{"formula": "orthorhombic Ca2PN3", "sg": "Cmce, No. 64", "xc": "ML-HSE06, on the structure from r2SCAN", "ε∞ (HSE06)": 4.52}